Calculated results with some random noise added

approximate DFT-HSE06 run on zinc-blende GaSb in F-43m, nearest-neighbor Zn_Ga–Ga_Sb pair finished: E_bind (n-type limit, E_F = E_c, positive means attraction) = -0.77 eV
approximate DFT-HSE06 run on 4H-SiC in P6_3mc, nearest-neighbor Cl_C–B_Si pair finished: E_bind (neutral pair from neutral constituents, positive means attraction) = 4.16 eV
approximate DFT-HSE06 run on alpha-GaN, nearest-neighbor Ga_i–As_N pair finished: E_bind (As_N^0 + Ga_i^+1 -> (As_N–Ga_i)^+1, positive means attraction) = 0.93 eV
approximate DFT-HSE06 run on C-type Sc2O3, nearest-neighbor Mg_Sc–Al_Sc pair (remark: the host may rearrange around Al_Sc–Mg_Sc(+1); the host may rearrange around Mg_Sc(+1)) finished: E_bind (Al_Sc^0 + Mg_Sc^+1 -> (Al_Sc–Mg_Sc)^+1, positive means attraction) = 0.4 eV
approximate DFT-HSE06 run on diamond cubic Si, nearest-neighbor V_Si–B_Si pair finished: E_bind (neutral pair from neutral constituents, positive means attraction) = 0.26 eV
approximate DFT-HSE06 run on α-quartz SiO2 in P3221, N on O's site next to Sn on Si's site finished: E_bind (E_F = E_v + E_g/2, positive means attraction) = 0.38 eV
approximate DFT-HSE06 run on CuAu-I ordered GaInAs2 in P-4m2, nearest-neighbor Te_As–Si_Ga pair, ordered alloy phase finished: E_bind (Si_Ga^+1 + Te_As^+1 -> (Si_Ga–Te_As)^+2, positive means attraction) = -0.2 eV
approximate DFT-HSE06 run on alpha-Al2O3, nearest-neighbor N_O–Ca_Al pair finished: E_bind (Ca_Al^-1 + N_O^-1 -> (Ca_Al–N_O)^-2, positive means attraction) = -0.91 eV
approximate DFT-HSE06 run on wurtzite AlN in P63mc, C on N's site next to Mg on Al's site (remark: C_N–Mg_Al(+5) can rearrange into a lower defect; C_N–Mg_Al(+5) may not be converged; C_N(+5) may not be converged) finished: E_bind (C_N^+5 + Mg_Al^0 -> (C_N–Mg_Al)^+5, positive means attraction) = 2.87 eV
approximate DFT-HSE06 run on wurtzite ZnO in P6_3mc, nearest-neighbor Sn_Zn–S_O pair finished: E_bind (S_O^0 + Sn_Zn^+2 -> (S_O–Sn_Zn)^+2, positive means attraction) = -0.59 eV
approximate DFT-HSE06 run on zinc-blende SiGe, nearest-neighbor O_i–Sn_Ge pair, ordered alloy phase (remark: Sn_Ge–O_i(0) can rearrange into a lower defect; Sn_Ge(0) can rearrange into a lower defect) finished: E_bind (E_F = E_v + E_g/2, positive means attraction) = -0.26 eV
approximate DFT-HSE06 run on C in Fd-3m, nearest-neighbor P_C–B_C pair finished: E_bind (E_F = E_v + E_g/2, positive means attraction) = 0.84 eV
approximate DFT-HSE06 run on 2H-MoS2 in P63/mmc, Ta on Mo's site next to a vacancy of S finished: E_bind (neutral pair from neutral constituents, positive means attraction) = -0.66 eV
approximate DFT-HSE06 run on beta-Si3N4 in P6_3/m, nearest-neighbor Ge_Si–Ge_Si pair finished: E_bind (Ge_Si^-2 + Ge_Si^0 -> (Ge_Si–Ge_Si)^-2, positive means attraction) = 0.11 eV
approximate DFT-HSE06 run on HfSiO4 in I4_1/amd, nearest-neighbor N_O–F_O pair (remark: the host may rearrange around F_O–N_O(-2); the host may rearrange around F_O(-1)) finished: E_bind (F_O^-1 + N_O^-1 -> (F_O–N_O)^-2, positive means attraction) = -0.04 eV
approximate DFT-HSE06 run on monoclinic Ga2O3, nearest-neighbor V_Ga–Hf_Ga pair (remark: Hf_Ga–v_Ga can rearrange into a lower defect; v_Ga can rearrange into a lower defect) finished: E_bind (neutral pair from neutral constituents, positive means attraction) = 4.03 eV
approximate DFT-HSE06 run on HfZrO4 in Pc, C on O's site next to Sr on Hf's site, an ordered alloy (remark: the host may rearrange around C_O–Sr_Hf(+2); the host may rearrange around C_O(+4)) finished: E_bind (C_O^+4 + Sr_Hf^-2 -> (C_O–Sr_Hf)^+2, positive means attraction) = 1.9 eV
approximate DFT-HSE06 run on c-In2O3, nearest-neighbor V_O–Mg_In pair finished: E_bind (neutral pair from neutral constituents, positive means attraction) = 2.97 eV
approximate DFT-HSE06 run on rutile GeO2, nearest-neighbor N_O–Al_Ge pair finished: E_bind (n-type limit, E_F = E_c, positive means attraction) = -1.02 eV
approximate DFT-HSE06 run on monoclinic ZrO2 in P21/c, La on Zr's site next to Sr on Zr's site (remark: the host may rearrange around La_Zr–Sr_Zr(-1); the host may rearrange around Sr_Zr(0)) finished: E_bind (La_Zr^-1 + Sr_Zr^0 -> (La_Zr–Sr_Zr)^-1, positive means attraction) = 0.85 eV
approximate DFT-HSE06 run on cubic Y2O3 in Ia-3, nearest-neighbor N_O–Ge_Y pair finished: E_bind (Ge_Y^+1 + N_O^0 -> (Ge_Y–N_O)^+1, positive means attraction) = 1.11 eV
approximate DFT-HSE06 run on zinc-blende GaP, nearest-neighbor V_P–O_P pair (remark: the host may rearrange around O_P–v_P(+2); O_P–v_P can rearrange into a lower defect; v_P can rearrange into a lower defect) finished: E_bind (O_P^+1 + V_P^+1 -> (O_P–V_P)^+2, positive means attraction) = 0.08 eV
approximate DFT-HSE06 run on monoclinic HfO2 in P21/c, La on Hf's site next to interstitial Cu finished: E_bind (La_Hf^0 + Cu_i^+2 -> (La_Hf–Cu_i)^+2, positive means attraction) = 1.45 eV
approximate DFT-HSE06 run on h-BN in P6_3/mmc, nearest-neighbor V_N–Mg_B pair finished: E_bind (Mg_B^-1 + V_N^-1 -> (Mg_B–V_N)^-2, positive means attraction) = 2.6 eV
approximate DFT-HSE06 run on diamond-cubic Ge in Fd-3m, Bi on Ge's site next to C on Ge's site finished: E_bind (Bi_Ge^+1 + C_Ge^0 + 2 e⁻ -> (Bi_Ge–C_Ge)^-1, positive means attraction) = 0.72 eV
approximate DFT-HSE06 run on α-SnO in P4/nmm, nearest-neighbor N_O–F_O pair finished: E_bind (neutral pair from neutral constituents, positive means attraction) = 0.55 eV
approximate DFT-HSE06 run on zinc-blende GaAs, nearest-neighbor V_Ga–Si_Ga pair (remark: v_Ga can rearrange into a lower defect) finished: E_bind (Si_Ga^+1 + V_Ga^-1 -> (Si_Ga–V_Ga)^0, positive means attraction) = 0 eV
approximate DFT-HSE06 run on antiferrodistortive TiSrO3, nearest-neighbor V_O–F_O pair (remark: sensitive to the host's soft mode; the perfect host can distort, which the reference lacks) finished: E_bind (F_O^+1 + V_O^+2 -> (F_O–V_O)^+3, positive means attraction) = 0.18 eV
approximate DFT-HSE06 run on ZnGaInO4 in P2/m, nearest-neighbor V_In–Hf_In pair, ordered alloy phase (remark: Hf_In–v_In can rearrange into a lower defect) finished: E_bind (Hf_In^+1 + V_In^-3 -> (Hf_In–V_In)^-2, positive means attraction) = 1.17 eV
approximate DFT-HSE06 run on zircon (ZrSiO4), nearest-neighbor V_O–Al_Si pair finished: E_bind (Al_Si^0 + V_O^+2 -> (Al_Si–V_O)^+2, positive means attraction) = 1.11 eV